Ba2AlSiN in P21/m by ML-hybrid DFT (HSE06) -> mean electron effective mass 0.43 electron masses
Ti2Nb3Cu2 in I4/mmm, Ti migration by the vacancy mechanism, path: the easiest by ML-r2SCAN on a learned potential's paths -> migration barrier 0.66 eV
Ba2Gd2Se5 in Cmce by ML-r2SCAN and r2SCAN+rVV10 -> electronic permittivity 6.81
cubic AlSb (110) covered by cubic YP (100) by ML-r2SCAN+rVV10 (remark: this method failed a lab check) -> work of separation 0.65 J/m²